According to ML-DFT-r2SCAN, orthorhombic Ti6Pd5Sn (space group Cmmm) has a formation energy per atom of -0.50 eV atom⁻¹.

At the ML-DFT-r2SCAN level, TlGa2P8N4 (space group Cmcm) shows a formation energy per atom of -0.23 eV atom⁻¹.

According to ML-DFT-r2SCAN, La5Al2Si (space group P21/c) has a formation energy per atom of -0.42 eV atom⁻¹.

According to ML-DFT-r2SCAN, V4CuIr7Ru4 (space group P4/mmm) has a formation energy per atom of -0.37 eV atom⁻¹.

At the ML-DFT-r2SCAN level, hexagonal La3AgSiSe7 (space group P63) shows a formation energy per atom of -1.69 eV atom⁻¹.

According to ML-DFT-r2SCAN, orthorhombic ordered Ba0.75Ca0.25NbH2F8 (space group Pma2) has a formation energy per atom of -3.09 eV atom⁻¹.

At the ML-DFT-r2SCAN level, monoclinic Pd5Au2 (space group C2/c) shows a formation energy per atom of -0.04 eV atom⁻¹.

At the ML-DFT-r2SCAN level, hexagonal LaCe4Zr2As8P (space group P-6m2) shows a formation energy per atom of -1.43 eV atom⁻¹.

According to ML-DFT-r2SCAN, trigonal FeHS (space group P-3) has a formation energy per atom of -0.21 eV atom⁻¹.

At the ML-r2SCAN+rVV10 level, monoclinic FeGeAsO6 (space group P2/m) shows a formation energy per atom of -1.65 eV atom⁻¹.

According to ML-r2SCAN+rVV10, monoclinic Cr5H6Cl3PbO (space group P21/c) has a formation energy per atom of -0.60 eV atom⁻¹.

At the ML-r2SCAN+rVV10 level, cubic Sr6Pb2NBr (space group Fm-3m) shows a formation energy per atom of -1.05 eV atom⁻¹.

According to ML-r2SCAN+rVV10, monoclinic Si3O3Ca (space group P21/m) has a formation energy per atom of -2.21 eV atom⁻¹.

According to ML-DFT-r2SCAN, hexagonal NaAgTe2 (space group P63mc) has a formation energy per atom of -0.41 eV atom⁻¹.

According to ML-DFT-HSE06, monoclinic VAu2SnO4 (space group C2/c) has a formation energy per atom of -1.37 eV atom⁻¹.

At the ML-r2SCAN+rVV10 level, C32H26Bi2O4 (space group P-1) shows a formation energy per atom of -0.08 eV atom⁻¹.

At the ML-r2SCAN+rVV10 level, hexagonal TbCo3Zn2 (space group P6/mmm) shows a formation energy per atom of -0.18 eV atom⁻¹.

According to ML-rev-vdW-DF2, monoclinic BaP2 (space group P21/c) has a formation energy per atom of -0.92 eV atom⁻¹.

According to ML-DFT-r2SCAN, V7Al5C9 (space group Pmmm) has a formation energy per atom of -0.40 eV atom⁻¹.

At the ML-r2SCAN+rVV10 level, orthorhombic Y6In3Ga2Co2Te18 (space group Pmmm) shows a formation energy per atom of -0.92 eV atom⁻¹.

According to ML-DFT-PBEsol, cubic Y3GaN (space group Pm-3m) has a formation energy per atom of -1.10 eV atom⁻¹.

At the ML-DFT-r2SCAN level, monoclinic ordered Cd0.5Zn0.5SiO3 (space group C2/c) shows a formation energy per atom of -2.42 eV atom⁻¹.

According to ML-DFT-r2SCAN, cubic K3Pd (space group Fm-3m) has a formation energy per atom of 0.09 eV atom⁻¹.

According to ML-r2SCAN+rVV10, triclinic Sm2(C2O4)3·6H2O (space group P-1) has a formation energy per atom of -1.53 eV atom⁻¹.

At the ML-r2SCAN+rVV10 level, Rb2GeO2Te (space group C2/c) shows a formation energy per atom of -1.58 eV atom⁻¹.

According to ML-r2SCAN+rVV10, tetragonal Ba3SnS5 (space group P4/ncc) has a formation energy per atom of -1.88 eV atom⁻¹.

At the ML-r2SCAN+rVV10 level, orthorhombic Ga5Si5Se16 (space group P212121) shows a formation energy per atom of -0.54 eV atom⁻¹.

According to ML-DFT-r2SCAN, monoclinic Gd2Ga2Al (space group C2/m) has a formation energy per atom of -0.65 eV atom⁻¹.

At the ML-DFT-r2SCAN level, orthorhombic Cr5Se8 (space group Pnma) shows a formation energy per atom of -0.78 eV atom⁻¹.

According to ML-DFT-r2SCAN, monoclinic FeAsIr2Pt2 (space group C2/m) has a formation energy per atom of -0.13 eV atom⁻¹.

At the ML-DFT-r2SCAN level, triclinic Zr2Ti7V2Cd2Ga2O9 (space group P1) shows a formation energy per atom of -2.14 eV atom⁻¹.

According to ML-r2SCAN+U, trigonal RhIrWO6 (space group P321) has a formation energy per atom of -1.45 eV atom⁻¹.